Estimates for ideal, clean interfaces

compound  theory  work of separation [J/m²]
hexagonal TaSi<sub>2</sub>(10-11) on a D03 LaMg<sub>3</sub>(100) substrate  ML-predicted r2SCAN+rVV10  2.58
cubic YB<sub>12</sub>(110) on a tetragonal Ta<sub>5</sub>Ge<sub>3</sub>(110) substrate  ML-predicted r2SCAN+rVV10  5.17
tetragonal VNi<sub>3</sub>(001) on a cubic LaRu<sub>2</sub>(100) substrate  ML-predicted r2SCAN+rVV10  4.04
tetragonal WB(112) on an orthorhombic V<sub>3</sub>B<sub>4</sub>(001) substrate  ML-predicted r2SCAN+rVV10  5.49